Formula  Method  Remark  Effective metal work function [eV]
largely disordered Sr3Ti/a-ZrO2 gate stack, interfacial oxygen 2 nm⁻²  ML-r²SCAN  a learned potential made the glass; this method failed a lab check  3.47
crystalline Ta3NbN4/a-HfO2 gate stack  ML-r²SCAN  a learned potential made the glass; this method failed a lab check  4.62
largely disordered Sc3Ir on amorphous HfO2  ML-r²SCAN  a learned potential made the glass; this method failed a lab check  3.42
crystalline W3HfC4/a-Al2O3 gate stack  ML-r²SCAN  a learned potential made the glass; this method failed a lab check  3.96
AlBe/a-SiO2 gate stack  ML-r²SCAN  a learned potential made the glass; this method failed a lab check  3.84
largely disordered AlMg on amorphous ZrO2 with 2 O/nm² between them  ML-r²SCAN  a learned potential made the glass; this method failed a lab check  3.46
crystalline Ta3NbC4/a-HfO2 gate stack  ML-r²SCAN  a learned potential made the glass; this method failed a lab check  3.95
HfTa on amorphous ZrO2 with 7 O/nm² between them  ML-r²SCAN  a learned potential made the glass; this method failed a lab check  3.61
Ru3Mn/a-SiO2 gate stack  ML-r²SCAN  a learned potential made the glass; this method failed a lab check  4.38
Sr3Cu/a-Al2O3 gate stack  ML-r²SCAN  a learned potential made the glass; this method failed a lab check  3.27
CrRe/a-SiO2 gate stack  ML-r²SCAN  a learned potential made the glass; this method failed a lab check  4.13
crystalline Ti3ScC4/a-HfO2 gate stack, interfacial oxygen 2 nm⁻²  ML-r²SCAN  a learned potential made the glass; this method failed a lab check  3.46
crystalline Zr3AlC4 on amorphous HfSiO4  ML-r²SCAN  a learned potential made the glass; this method failed a lab check  3.85
largely disordered WNi/a-ZrO2 gate stack, interfacial oxygen 4.5 nm⁻²  ML-r²SCAN  a learned potential made the glass; this method failed a lab check  4.40
Ti3Mn/a-HfO2 gate stack  ML-r²SCAN  a learned potential made the glass; this method failed a lab check  3.54
PbNi/a-HfSiO4 gate stack  ML-r²SCAN  a learned potential made the glass; this method failed a lab check  4.31
crystalline Rh3ZrN4/a-ZrO2 gate stack  ML-r²SCAN  a learned potential made the glass; this method failed a lab check  4.11
MgTi on amorphous HfSiO4 with 4.5 O/nm² between them  ML-r²SCAN  a learned potential made the glass; this method failed a lab check  3.78
PtAu/a-HfO2 gate stack  ML-r²SCAN  a learned potential made the glass; this method failed a lab check  5.06
SnV/a-Al2O3 gate stack, interfacial oxygen 4.5 nm⁻²  ML-r²SCAN  a learned potential made the glass; this method failed a lab check  4.62
crystalline VN/a-ZrO2 gate stack, interfacial oxygen 2 nm⁻²  ML-r²SCAN  a learned potential made the glass; this method failed a lab check  4.42
TaMg/a-SiO2 gate stack  ML-r²SCAN  a learned potential made the glass; this method failed a lab check  3.36
LaIr/a-ZrO2 gate stack  ML-r²SCAN  a learned potential made the glass; this method failed a lab check  3.58
NiZr on amorphous HfO2 with 7 O/nm² between them  ML-r²SCAN  a learned potential made the glass; this method failed a lab check  3.73